Approximate values: calculated results with some random noise added.

Our approximate HSE06+SOC estimate of the VBO (GaAs0.625Sb0.375 − Al0.75Ga0.25As) for the interface of GaSb0.375As0.625 with Ga0.25Al0.75As, (001) orientation, at the in-plane lattice constant of GaAs is about 1.1 eV.
We report the approximate HSE06 hybrid DFT transition level ε(0/-1) measured from the VBM for a B atom occupying a Si lattice site neighboring a Cl atom occupying a C lattice site in 4H-SiC (P63mc) as about 3.22 eV.
We report the approximate HSE06 hybrid DFT complex binding energy (positive = bound) for Fermi energy at the conduction band edge for a C atom occupying an O lattice site neighboring a N atom occupying an O lattice site in ferroelectric orthorhombic HfO2 as about -0.7 eV.
Within approximate r2SCAN meta-GGA, the interface segregation energy with respect to a bulk-like site in Si0.75Ge0.25 for gallium occupying germanium or silicon sites at the interface of silicon grown on (001)-oriented Si0.75Ge0.25 (1.66×10¹⁴ per cm²) (remark: the alloy is an ordered stand-in) comes to 0.0 eV.
Approximate HSE06 hybrid DFT | Zn migration by the vacancy mechanism in La2O3 (P-3m1, hexagonal, on La's site, paired with a vacancy of La, charge -4) (remark: The guest and the vacancy have formal charges of one sign, so they may repel, and be kept together only by the definition) | barrier to migration along the (0 0 1) plane | about 1.09 eV
Evaluating the energy of the lowest-lying structure found with net charge -4 and pair distance 4.37 Å, referenced to the closest pair for Be on Al's site next to a vacancy of Al in wurtzite AlN (P63mc) (remark: Be_Al–v_Al(-4) may not be converged; Be_Al–v_Al can rearrange into a lower defect) with approximate r2SCAN meta-GGA gives about -0.5 eV.
In this work, the segregation energy relative to bulk silicon for Bi in place of Si at the interface of GaP on Si(001) (0.84×10¹⁴ per cm²) at the approximate r2SCAN meta-GGA level is about 0.03 eV.
For the work of separation of titanium trialuminide (112) [I4/mmm]/rhodium trifluoride (01-12) [R-3c] (remark: this method failed a lab check: work of separation), approximate r²SCAN+rVV10 yields 2.46 J/m2.
What does approximate r²SCAN+rVV10 give for the unrelaxed separation energy per unit area of monolayer MoS2 on ZrSiTe? 0.08 J/m2.
Approximate HSE06 hybrid DFT puts the complex binding energy (positive = bound) for (Al_Zr-C_O) (q = +3) formed from Al_Zr (q = -1) + C_O (q = +4) for an Al atom occupying a Zr lattice site neighboring a C atom occupying an O lattice site in monoclinic hafnium zirconium oxide (HfZrO4) (Pc, an ordered alloy) (remark: the host may rearrange around C_O(+4)) at 2.8 eV.
In the approximate r2SCAN meta-GGA description of a N atom occupying an O lattice site neighboring a Sn atom occupying a Hf lattice site in baddeleyite-type HfO2, the complex binding energy (positive = bound) for (N_O-Sn_Hf) (q = +2) formed from N_O (q = +2) + Sn_Hf (q = 0) is about 0.3 eV.
At the approximate r²SCAN+rVV10 level, the work of separation for P-3m1 Ta2C(01-11) on F-43m GaAs(110) (remark: this method failed a lab check: work of separation) is 2.36 J/m2.
For reference, the approximate r²SCAN+rVV10 with HSE06 band edges CBO (MoSTe − WS2) for MoSTe on WS2 is 0.6 eV.
Estimated complex binding energy (positive = bound) for neutral defects for a Mg atom occupying a Zn lattice site neighboring an interstitial F atom in monoclinic indium gallium zinc oxide (InGaZnO4) (P2/m, an ordered alloy) (remark: Mg_Zn–F_i can rearrange into a lower defect; F_i can rearrange into a lower defect) (approximate HSE06 hybrid DFT): 0.08 eV.
Within the approximate r2SCAN meta-GGA approximation, the unrelaxed interfacial separation energy per unit area for crystalline Hf3ZrN4/hafnium oxide, interfacial oxygen 7 nm⁻² (remark: a learned potential made the glass) takes the value 5.1 J/m2.
